Surrogate-model predictions

| Crystal | Theory | Remark | Result |
|---|---|---|---|
| TiSb₂(110) [I4/mcm]/NbPd₃(112) [I4/mmm] interface | estimated r2SCAN+rVV10 | - | separation work 2.89 J m⁻² |
| Pm-3m NdZn(111) on Pnma Nb2C(201) | estimated r2SCAN+rVV10 | - | separation work 3.24 J m⁻² |
| Ba(110) on a LiYF₄(112) substrate | estimated r2SCAN+rVV10 | this method failed a lab check: a work of adhesion's change between two substrates | ideal work of separation (W_sep) 0.48 J m⁻² |
| Pt(001) on HfSi(111) (FeB structure) | estimated r2SCAN+rVV10 | this method has passed no lab check, and failed one on pairs that react | ideal work of separation (W_sep) 5.11 J m⁻² |
| NaCl(110) [Fm3̄m]/Ca₃WO₆(010) [P2₁/c] interface | estimated r2SCAN+rVV10 | - | separation work 0.91 J m⁻² |
| PtCoO₂(011̄2) [R3̄m]/ZnCN₂(110) [I4̄2d] interface | estimated r2SCAN+rVV10 | this method failed a lab check: work of separation | separation work 1.24 J m⁻² |
| Nb₂AlC(0001) [P6₃/mmc]/Rb₂PtCl₆(111) [Fm3̄m] interface | estimated r2SCAN+rVV10 | this method failed a lab check: work of separation | separation work 2.12 J m⁻² |
| I-42d CaGeN2(001) on P-4m2 Si3Ge(110) [diamond structure (100)] | estimated r2SCAN+rVV10 | - | separation work 2.6 J m⁻² |